Approximate values from a learned model for real and hypothetical materials (not first-principles results):

1. Fe2CSi (Fm-3m, #225): ML-r2SCAN predicted band-gap energy 0.0 eV
2. amorphous Sb10Al90: ML-r2SCAN+rVV10 (remark: a learned potential made the glass) elastic modulus (E) 74 GPa
3. K3VSe4 (I-42m): ML-r2SCAN+rVV10 predicted band-gap energy 1.5 eV
4. Sb3CrO6 (R-3, #148), (01-12) slab, from the bulk band edges: ML-HSE06 IP 5.4 eV
5. InBi2Se4I (Cmcm, #63): ML-r2SCAN+rVV10 bulk modulus B0 32 GPa
6. WCu2Te4 in bilayer form: ML-r2SCAN+rVV10 (remark: this method failed a lab check) separation energy per unit area 0.34 J/m²
7. amorphous InGaAlSnOx (In:Ga:Al:Sn = 40:29:18:13): ML-r2SCAN+rVV10 (remark: a learned potential made the glass) formation energy relative to the pure elements -2.1 eV per atom
8. β-Ga2O3/β-(AlxGa1−x)2O3 (x = 0.125) heterojunction, pseudomorphic on β-AlIn0.25Ga0.75O3(010): an ML model of a dielectric-dependent hybrid + SOC (remark: this method failed a lab check) ΔEc (second layer relative to the first layer) 0.2 eV
9. CrSi on InGaP2(110): ML-r2SCAN interfacial energy γ 1.6 J/m²
10. Pd2GdNaF8 (I422, #97): ML-r2SCAN conduction-band effective mass 2.6 mₑ
11. a-SiO2/a-HfO2 interface with Na–Be oxide interlayer (cation ratio 75:25): ML-r2SCAN (remark: a learned potential made the glass; this method failed a lab check; the HfO2 is largely crystalline) shift in threshold voltage -1.32 V
12. Hf2Mg (I4/mmm, #139), (001) slab: ML-r2SCAN H adsorption energy (r2SCAN) -0.9 eV
13. Nb12V2H21C15O8 (P-1, #2): ML-r2SCAN+rVV10 predicted band-gap energy 0.0 eV
14. NiMoO4 (nickel molybdate) (Pc, #7): ML-r2SCAN+U+rVV10 modulus of elasticity in shear 68 GPa
15. AlSc (Pm-3m, #221), pair of Al_Sc and Sc_Al antisite defects, charge: 0: ML-r2SCAN ΔE for site exchange of a nearby atom pair 1.8 eV
16. amorphous Y-Mg-La-O-N (cation ratio Y:Mg:La = 48:42:10, N/(N+O) = 0.19): an ML model of a learned potential mass per unit volume 4.4 g cm⁻³